Values estimated by a neural network for materials that may not exist:

ML-r2SCAN+rVV10 predicts that Ag2CaGeSe4 in I222, #23 has an elastic shear modulus of 10.8 GPa.
ML-r2SCAN+U predicts that CrV4TaSi2O12 in P21/m, #11 has an elastic shear modulus of 86 GPa.
ML-r2SCAN meta-GGA gives Au3RhPt3Ag9Sc16 in Amm2, #38 an elastic shear modulus of 33.0 GPa.
ML-r2SCAN meta-GGA gives BW2N in R3m, #160 an elastic shear modulus of 225 GPa.
ML-r2SCAN meta-GGA gives Y5Te6 in C2/m, #12 an elastic shear modulus of 31.1 GPa.
ML-r2SCAN meta-GGA predicts that ZnBe10C4N2 in P-4m2 has an elastic shear modulus of 193 GPa.
ML-r2SCAN meta-GGA gives ErAl2Cu4SiNi2 in P-3m1 an elastic shear modulus of 59 GPa.
ML-r2SCAN meta-GGA predicts that Ni4ScP3 in Pnma, #62 has an elastic shear modulus of 72 GPa.
ML-r2SCAN meta-GGA predicts that Ce3Si7Ge14O48 in R-3m, #166 has an elastic shear modulus of 116 GPa.
ML-r2SCAN meta-GGA gives SnY4SiN2 in P-6m2, #187 an elastic shear modulus of 65 GPa.
ML-r2SCAN meta-GGA predicts that Ca2MgGe3Ga4 in P-4m2, #115 has an elastic shear modulus of 17.9 GPa.
ML-r2SCAN+rVV10 gives ZnBa5Ge2As4P2 in Cmc21, #36 an elastic shear modulus of 24.3 GPa.
ML-r2SCAN+rVV10 gives Ti3SbTe3 in P63/m, #176 an elastic shear modulus of 32.9 GPa.
ML-r2SCAN meta-GGA predicts that Cr6SbSe5 in P-62m, #189 has an elastic shear modulus of 35.4 GPa.
ML-r2SCAN+rVV10 gives CH3NH3InSn2Cl6 in P1 an elastic shear modulus of 5.6 GPa.
ML-r2SCAN meta-GGA predicts that ZnTiSc2 in P4/mmm, #123 has an elastic shear modulus of 44.4 GPa.
ML-r2SCAN+rVV10 gives SrCd2Sb2 in P-3m1 an elastic shear modulus of 21.8 GPa.
ML-r2SCAN+U gives FeLi2O2 in Immm, #71 an elastic shear modulus of 48.6 GPa.
ML-r2SCAN meta-GGA gives IrRb3H6 in Fm-3m, #225 an elastic shear modulus of 9.9 GPa.
ML-r2SCAN+U predicts that CdV2W4O14 in P-1, #2 has an elastic shear modulus of 63 GPa.
ML-r2SCAN meta-GGA predicts that MnCu2Ga3 in P4/mmm has an elastic shear modulus of 37.4 GPa.
ML-r2SCAN meta-GGA gives Cu12SiNi4Ge3Te8 in Pmma an elastic shear modulus of 28.7 GPa.
ML-r2SCAN meta-GGA gives H32C24BrN5O9 in C2/c an elastic shear modulus of 5.5 GPa.
ML-DFT (PBEsol) predicts that SnFeNd2 in Cmcm, #63 has an elastic shear modulus of 27.1 GPa.
ML-r2SCAN+U gives Dy7Na16TaO32 in P1 an elastic shear modulus of 39.0 GPa.
ML-r2SCAN+rVV10 gives Sb12Te3Se13S2 in P1, #1 an elastic shear modulus of 15.0 GPa.
ML-r2SCAN+rVV10 predicts that Au2CdLa4Ca3Se11 in P-1, #2 has an elastic shear modulus of 22.9 GPa.
ML-r2SCAN meta-GGA gives Ir2BrCl5 in Cm, #8 an elastic shear modulus of 10.6 GPa.
ML-DFT (PBEsol) gives TaNb2N4 in P4/mmm an elastic shear modulus of 196 GPa.
ML-r2SCAN meta-GGA predicts that Y4AgCd3 in R-3m has an elastic shear modulus of 29.0 GPa.
ML-r2SCAN meta-GGA gives Ca2NbSbO7 in P1 an elastic shear modulus of 84 GPa.
ML-r2SCAN+rVV10 predicts that Tb12AgAuSe5S5 in Cmmm has an elastic shear modulus of 45.1 GPa.